Approximate values from a learned model for known or invented materials (not calculations)

Task: estimate the ML-r2SCAN with HSE06 band edges result for the Po_i defect in Sr3Po2O7 (No. 139) (remark: further charges may be stable).
Answer: (1+/0) level relative to the valence band maximum 1.15 eV

Q: What does ML-r2SCAN+rVV10 give for zinc-antimony-selenium glass (9 at.% Zn, 16 at.% Sb and 75 at.% Se) (remark: a learned potential made the glass)?
A: The formation energy relative to the pure elements is -0.13 eV/atom.